compound	theory	remark	result
Ni(001)/AlN(10−10)	ML-r2SCAN+rVV10 with HSE06 band edges	-	n-SBH 3.22 eV
Co(0001)/ZnF2(100)	ML-r2SCAN+rVV10	this method failed a lab check	work of separation 0.80 J/m²